TlLaSe<sub>2</sub> (R-3m, No. 166) was studied in ML-r2SCAN+rVV10, where its estimated a<sub>V</sub> (lowest direct gap) equals 3.80 eV. Within ML-r2SCAN+rVV10, Zn<sub>8</sub>H<sub>11</sub>N<sub>4</sub>NaO<sub>8</sub> (P-1, No. 2) is found to have an estimated a<sub>V</sub> (lowest direct gap) of -1.57 eV. Within ML-r2SCAN+U, Li<sub>2</sub>NiTeWO<sub>8</sub> (P-1, No. 2) is found to have an estimated a<sub>V</sub> (lowest direct gap) of -0.12 eV. Within ML-r2SCAN+rVV10, Tl2HgSiSe3S (Cm) is found to have an estimated a<sub>V</sub> (lowest direct gap) of 2.68 eV. Within ML-r2SCAN meta-GGA, SrPtTeO6 (P312) is found to have an estimated a<sub>V</sub> (lowest direct gap) of -2.38 eV. Within ML-r2SCAN+U, LaFe<sub>3</sub>CuSi<sub>2</sub>O<sub>11</sub> (I-42d, No. 122) is found to have an estimated a<sub>V</sub> (lowest direct gap) of -0.42 eV. Within ML-r2SCAN+rVV10, KPrS<sub>2</sub> (R-3m, No. 166) (remark: 4f levels left out) is found to have an estimated a<sub>V</sub> (lowest direct gap) of 1.91 eV. scandium triformate (Sc(HCO<sub>2</sub>)<sub>3</sub>) (R3m, No. 160) was studied in ML-r2SCAN+U, where its estimated a<sub>V</sub> (lowest direct gap) equals 1.32 eV. gallium antimonate (GaSbO<sub>4</sub>) (Cmmm, No. 65) was studied in ML-r2SCAN meta-GGA, where its estimated a<sub>V</sub> (lowest direct gap) equals -9.58 eV. ordered K<sub>0.5</sub>Na<sub>0.5</sub>NbO<sub>2</sub>F<sub>2</sub> (I-4, No. 82) was studied in ML-r2SCAN meta-GGA, where its estimated a<sub>V</sub> (lowest direct gap) equals -1.25 eV. zinc chloroborate boracite was studied in ML-r2SCAN meta-GGA, where its estimated a<sub>V</sub> (lowest direct gap) equals -7.24 eV. Within ML-r2SCAN+rVV10, CaI2 (P2/c) is found to have an estimated a<sub>V</sub> (lowest direct gap) of 2.46 eV. Within ML-r2SCAN+U, TiCaO<sub>4</sub> (Cmmm, No. 65) is found to have an estimated a<sub>V</sub> (lowest direct gap) of -1.48 eV. Within ML-r2SCAN+U, Sr<sub>3</sub>MnO<sub>5</sub> (I4/mmm, No. 139) is found to have an estimated a<sub>V</sub> (lowest direct gap) of -2.39 eV. KCdAuS<sub>2</sub> (P2/c, No. 13) was studied in ML-r2SCAN+rVV10, where its estimated a<sub>V</sub> (lowest direct gap) equals 1.04 eV. tristrontium tetraphosphate (Sr<sub>3</sub>P<sub>4</sub>O<sub>13</sub>) (P-1, No. 2) was studied in ML-r2SCAN meta-GGA, where its estimated a<sub>V</sub> (lowest direct gap) equals -4.24 eV. CsCuPSe3 (P21/c) was studied in ML-r2SCAN+rVV10, where its estimated a<sub>V</sub> (lowest direct gap) equals -0.23 eV. Sr3YRhO6 (Pm) was studied in ML-r2SCAN meta-GGA, where its estimated a<sub>V</sub> (lowest direct gap) equals -1.52 eV. Within ML-r2SCAN meta-GGA, LaHfSbO<sub>6</sub> (P4<sub>2</sub>nm, No. 102) is found to have an estimated a<sub>V</sub> (lowest direct gap) of -7.15 eV. Within ML-r2SCAN+rVV10, C<sub>13</sub>H<sub>20</sub>O<sub>3</sub> (P-1, No. 2) is found to have an estimated a<sub>V</sub> (lowest direct gap) of 0.55 eV. Ca<sub>4</sub>La<sub>2</sub>Ge<sub>2</sub>O<sub>11</sub> (C2, No. 5) was studied in ML-r2SCAN meta-GGA, where its estimated a<sub>V</sub> (lowest direct gap) equals -3.94 eV. La<sub>3</sub>AgSnSe<sub>7</sub> (P6<sub>3</sub>, No. 173) was studied in ML-r2SCAN+rVV10, where its estimated a<sub>V</sub> (lowest direct gap) equals 0.44 eV. MgYAgSe<sub>3</sub> (P2<sub>1</sub>/m, No. 11) was studied in ML-r2SCAN+rVV10, where its estimated a<sub>V</sub> (lowest direct gap) equals 1.43 eV. La<sub>3</sub>SiAs<sub>4</sub>F (Pnma, No. 62) was studied in ML-r2SCAN meta-GGA, where its estimated a<sub>V</sub> (lowest direct gap) equals 0.75 eV. MnRbO<sub>4</sub> (P3<sub>1</sub>21, No. 152) was studied in ML-r2SCAN+U, where its estimated a<sub>V</sub> (lowest direct gap) equals 0.55 eV. K<sub>4</sub>Bi<sub>3</sub>SbSe<sub>8</sub> (C2/c, No. 15) was studied in ML-r2SCAN+rVV10, where its estimated a<sub>V</sub> (lowest direct gap) equals -0.04 eV. Within ML-r2SCAN+U, ordered Mg<sub>0.5</sub>Zn<sub>0.5</sub>Ti<sub>2</sub>O<sub>5</sub> (Amm2, No. 38) is found to have an estimated a<sub>V</sub> (lowest direct gap) of -0.44 eV. Within ML-r2SCAN meta-GGA, AsH<sub>4</sub>AlPO<sub>4</sub>F (P2<sub>1</sub>3, No. 198) is found to have an estimated a<sub>V</sub> (lowest direct gap) of -1.00 eV. Within ML-r2SCAN meta-GGA, Pb3Sn2O10 (Cmm2) is found to have an estimated a<sub>V</sub> (lowest direct gap) of -6.45 eV. Within ML-r2SCAN meta-GGA, Cu12Bi4As4Se9Br9 (P-1) is found to have an estimated a<sub>V</sub> (lowest direct gap) of 0.00 eV. PdSiS4 (C2/m) was studied in ML-r2SCAN+rVV10, where its estimated a<sub>V</sub> (lowest direct gap) equals 2.20 eV.